{"compound": "Sc2CuO4", "space_group": "I4cm", "method": "ML-r2SCAN meta-GGA", "effective hole mass [m_0]": 1.39}
{"compound": "Ba2AgInO4", "space_group": "P4/mbm, tetragonal", "method": "ML-r2SCAN meta-GGA", "effective hole mass [m_0]": 1.00}
{"compound": "Bi3AuO6", "space_group": "P2/m", "method": "ML-r2SCAN meta-GGA", "effective hole mass [m_0]": 1.85}
{"compound": "K2B4O7", "space_group": "P-1", "method": "ML-r2SCAN meta-GGA", "effective hole mass [m_0]": 11.5}
{"compound": "CaZnOSe", "space_group": "Pca21, orthorhombic", "method": "ML-r2SCAN meta-GGA", "effective hole mass [m_0]": 1.01}
{"compound": "CsW2(PO4)3", "space_group": "P21/c, monoclinic", "method": "ML-r2SCAN+U", "effective hole mass [m_0]": 8.6}
{"compound": "Li2Ca2Si5O13", "space_group": "P-1, triclinic", "method": "ML-r2SCAN meta-GGA", "effective hole mass [m_0]": 14.0}
{"compound": "Ce2ZrO6", "space_group": "P-3m1, trigonal", "method": "ML-r2SCAN+rVV10", "effective hole mass [m_0]": 1.71}
{"compound": "KLiScCl5", "space_group": "C2/c, monoclinic", "method": "ML-r2SCAN+rVV10", "effective hole mass [m_0]": 4.5}
{"compound": "AuInS2", "space_group": "Pccm, orthorhombic", "method": "ML-r2SCAN+rVV10", "effective hole mass [m_0]": 0.59}
{"compound": "Pr2ZrS5", "space_group": "Pnma", "method": "ML-r2SCAN meta-GGA", "effective hole mass [m_0]": 0.69}
{"compound": "Ba5(AsO4)3S", "space_group": "P21/m, monoclinic", "method": "ML-r2SCAN meta-GGA", "effective hole mass [m_0]": 9.2}
{"compound": "K2ZrSi2O7", "space_group": "P21/c, monoclinic", "method": "ML-r2SCAN meta-GGA", "effective hole mass [m_0]": 4.7}
{"compound": "CuZnGe2O6", "space_group": "Pc, monoclinic", "method": "ML-r2SCAN meta-GGA", "effective hole mass [m_0]": 11.2}
{"compound": "InVBr2F", "space_group": "P4/mmm", "method": "ML-r2SCAN+U", "effective hole mass [m_0]": 7.3}
{"compound": "Cu3VTeS3", "space_group": "R3m, rhombohedral", "method": "ML-r2SCAN+rVV10", "effective hole mass [m_0]": 0.64}
{"compound": "Np2Ag2SnBi2Se11", "space_group": "P21, monoclinic", "method": "ML-r2SCAN+rVV10", "effective hole mass [m_0]": 2.06}
{"compound": "Ra2YCu2CoO7", "space_group": "Pmmm, orthorhombic", "method": "ML-r2SCAN+U", "effective hole mass [m_0]": 0.62}
{"compound": "Li2Ce2O2TeS", "space_group": "P4mm", "method": "ML-r2SCAN meta-GGA", "effective hole mass [m_0]": 33}
{"compound": "CsLi5F6", "space_group": "P63mc", "method": "ML-r2SCAN meta-GGA", "effective hole mass [m_0]": 6.6}
{"compound": "LiVO3", "space_group": "R-3, rhombohedral", "method": "ML-r2SCAN+U", "effective hole mass [m_0]": 3.23}
{"compound": "HgCl2", "space_group": "Pnma, orthorhombic", "method": "ML-r2SCAN+rVV10", "effective hole mass [m_0]": 2.41}
{"compound": "Na6NpSc2SiTe9", "space_group": "C2/m, monoclinic", "method": "ML-r2SCAN meta-GGA", "effective hole mass [m_0]": 1.67}
{"compound": "Ba3CaLu2W2O12", "space_group": "P-1, triclinic", "method": "ML-r2SCAN+U", "effective hole mass [m_0]": 4.5}
{"compound": "K2ThBr6", "space_group": "Fm-3m, cubic", "method": "ML-r2SCAN+rVV10", "effective hole mass [m_0]": 1.56}
{"compound": "C12H16Cl2O3S", "space_group": "P-1, triclinic", "method": "ML-r2SCAN+rVV10", "effective hole mass [m_0]": 12.2}
{"compound": "CaTiGe2Se6", "space_group": "R3", "method": "ML-r2SCAN meta-GGA", "effective hole mass [m_0]": 1.91}
{"compound": "Tb3BeBiH10", "space_group": "P1, triclinic", "method": "ML-r2SCAN meta-GGA", "effective hole mass [m_0]": 0.81}
{"compound": "C2H4BrN3", "space_group": "P21/c, monoclinic", "method": "ML-r2SCAN+rVV10", "effective hole mass [m_0]": 5.8}
{"compound": "LiLu(CN2)2", "space_group": "Pbcn, orthorhombic", "method": "ML-r2SCAN meta-GGA", "effective hole mass [m_0]": 1.49}
{"compound": "Na2Pa2Hg2S6O9", "space_group": "Cmcm, orthorhombic", "method": "ML-r2SCAN meta-GGA", "effective hole mass [m_0]": 2.30}
{"compound": "Po3(AsO4)4", "space_group": "P21/c, monoclinic", "method": "ML-r2SCAN+U", "effective hole mass [m_0]": 5.0}